{"compound": "interface of GaAs with In0.4375Al0.5Ga0.0625P on In0.875Al0.125P(001)", "method": "ML-HSE06+SOC", "remark": "this method failed a lab check", "CBO (second layer relative to the first layer) [eV]": 0.31}
{"compound": "C10H10Br2O6", "space_group": "Pmn21", "method": "ML-DFT-r2SCAN", "average linear thermal expansion coefficient at room temperature [ppm/K]": 24.2}